{"compound": "Fm-3m K2S(111) on Fm-3m K2Se(111)", "method": "ML-r²SCAN+rVV10 with HSE06 band edges", "VBO (K2S − K2Se) [eV]": -0.21}
{"compound": "SiSe2 (010) on LaSb5O12 (10-14)", "method": "ML-r²SCAN+rVV10 with HSE06 band edges", "VBO (SiSe2 − LaSb5O12) [eV]": 0.91}
{"compound": "ScVO4 (101) on orthorhombic SrZrO3 (010)", "method": "ML-r²SCAN+rVV10 with HSE06 band edges", "VBO (ScVO4 − SrZrO3) [eV]": -0.66}
{"compound": "R-3m Bi2GeTe4(0001) on Pn-3m Cu2O(110)", "method": "ML-r²SCAN+rVV10 with HSE06 band edges", "VBO (Bi2GeTe4 − Cu2O) [eV]": -0.07}
{"compound": "NdSF (001) on BaSiN2 (010)", "method": "ML-r²SCAN+rVV10 with HSE06 band edges", "remark": "4f levels left out", "VBO (NdSF − BaSiN2) [eV]": -2.05}
{"compound": "B6O (0001) on CuInSe2 (110)", "method": "ML-r²SCAN+rVV10 with HSE06 band edges", "VBO (B6O − CuInSe2) [eV]": -1.28}
{"compound": "Ag2BaSnS4 (100) on BaMoO4 (101)", "method": "ML-r²SCAN+rVV10 with HSE06 band edges", "VBO (Ag2BaSnS4 − BaMoO4) [eV]": 2.70}
{"compound": "Fm-3m CaO(100) on Fd-3m C(100)", "method": "ML-r²SCAN+rVV10 with HSE06 band edges", "VBO (CaO − C) [eV]": -0.09}
{"compound": "LaLuO3 (001) on Sr2NI (0001)", "method": "ML-r²SCAN+rVV10 with HSE06 band edges", "VBO (LaLuO3 − Sr2NI) [eV]": -0.05}
{"compound": "Xe (110) on Bi2TeO5 (100)", "method": "ML-r²SCAN+rVV10 with HSE06 band edges", "VBO (Xe − Bi2TeO5) [eV]": -1.89}
{"compound": "CaBr2 (010) on ZnIn2Se4 (100)", "method": "ML-r²SCAN+rVV10 with HSE06 band edges", "VBO (CaBr2 − ZnIn2Se4) [eV]": -1.24}
{"compound": "Sc2O2S (0001) on ZnTe (110)", "method": "ML-r²SCAN+rVV10 with HSE06 band edges", "VBO (Sc2O2S − ZnTe) [eV]": -1.14}
{"compound": "CaI2 (0001) on PbSe (111)", "method": "ML-r²SCAN+rVV10 with HSE06 band edges", "VBO (CaI2 − PbSe) [eV]": -2.92}
{"compound": "GeSe (100) on Si2CN4 (100)", "method": "ML-r²SCAN+rVV10 with HSE06 band edges", "VBO (GeSe − Si2CN4) [eV]": 1.86}
{"compound": "SrTiN2 (001) on Bi2O2Se (101)", "method": "ML-r²SCAN+rVV10 with HSE06 band edges", "VBO (SrTiN2 − Bi2O2Se) [eV]": 0.52}
{"compound": "monoclinic Ga2O3 (100) on As2O5 (100)", "method": "ML-r²SCAN+rVV10 with HSE06 band edges", "VBO (Ga2O3 − As2O5) [eV]": 0.87}
{"compound": "Sc2Se3 (001) on Cs2HgO2 (110)", "method": "ML-r²SCAN+rVV10 with HSE06 band edges", "VBO (Sc2Se3 − Cs2HgO2) [eV]": 1.87}
{"compound": "KAs (001) on cubic CdSe (110)", "method": "ML-r²SCAN+rVV10 with HSE06 band edges", "VBO (KAs − CdSe) [eV]": 1.71}
{"compound": "C2/c Ba2ZnO3(001) on I4/mmm Ba2PbO4(001)", "method": "ML-r²SCAN+rVV10 with HSE06 band edges", "VBO (Ba2ZnO3 − Ba2PbO4) [eV]": 0.22}
{"compound": "BiO2 (11-1) on NdOCl (001)", "method": "ML-r²SCAN+rVV10 with HSE06 band edges", "remark": "4f levels left out", "VBO (BiO2 − NdOCl) [eV]": 0.36}
{"compound": "SrTiO3 (110) on AgAlO2 (11-20)", "method": "ML-r²SCAN+rVV10 with HSE06 band edges", "VBO (SrTiO3 − AgAlO2) [eV]": -1.05}
{"compound": "InGaN2 (010) [wurtzite (10-10)] on cubic HfO2 (110)", "method": "ML-r²SCAN+rVV10 with HSE06 band edges", "VBO (InGaN2 − HfO2) [eV]": 1.51}
{"compound": "Fm-3m KF(100) on I4/mmm Cs2HgO2(001)", "method": "ML-r²SCAN+rVV10 with HSE06 band edges", "VBO (KF − Cs2HgO2) [eV]": -3.34}
{"compound": "SrTiO3 (110) on Cs2SnCl6 (111)", "method": "ML-r²SCAN+rVV10 with HSE06 band edges", "VBO (SrTiO3 − Cs2SnCl6) [eV]": 1.62}
{"compound": "Ibam Ba2ZnBi2(010) on Amm2 BaTiO3(100)", "method": "ML-r²SCAN+rVV10 with HSE06 band edges", "VBO (Ba2ZnBi2 − BaTiO3) [eV]": 3.82}
{"compound": "YScO3 (110) on AlP (111)A", "method": "ML-r²SCAN+rVV10 with HSE06 band edges", "VBO (YScO3 − AlP) [eV]": -2.55}
{"compound": "I4/mcm KN3(001) on F-43m DyNiSb(100)", "method": "ML-r²SCAN+rVV10 with HSE06 band edges", "remark": "4f levels left out", "VBO (KN3 − DyNiSb) [eV]": -3.34}
{"compound": "LaSF (001) on GaAs (110)", "method": "ML-r²SCAN+rVV10 with HSE06 band edges", "VBO (LaSF − GaAs) [eV]": -2.24}
{"compound": "Fe2O3 (01-12) on BaSnO3 (100), fit 3", "method": "ML-r²SCAN+rVV10 with HSE06 band edges", "VBO (Fe2O3 − BaSnO3) [eV]": 0.86}
{"compound": "K2HgO2 (110) on MgO (100)", "method": "ML-r²SCAN+rVV10 with HSE06 band edges", "VBO (K2HgO2 − MgO) [eV]": 0.09}
{"compound": "KI (100) on InP (111)B", "method": "ML-r²SCAN+rVV10 with HSE06 band edges", "VBO (KI − InP) [eV]": -1.59}
{"compound": "I4/mcm TlInSe2(100) on Pnma BaCu2Se2(001)", "method": "ML-r²SCAN+rVV10 with HSE06 band edges", "VBO (TlInSe2 − BaCu2Se2) [eV]": -0.48}